Machine-learning estimates, not calculations

[ML-r2SCAN+rVV10] tetragonal Ir3Si (101) on rhombohedral RhF3 (01-12) (remark: this method failed a lab check: work of separation): work of separation per unit area = 1.6 J/m²
[ML-r2SCAN+rVV10] fcc Au (110) on trigonal HfTe2 (0001): work of separation per unit area = 0.89 J/m²
[ML-r2SCAN+rVV10] cubic PtSn2 (111) on trigonal SrMg2Sb2 (0001) (remark: this method failed a lab check: work of separation): work of separation per unit area = 1.28 J/m²
[ML-r2SCAN+rVV10] cubic FeCo (110) on tetragonal Mo2B (211): work of separation per unit area = 5.09 J/m²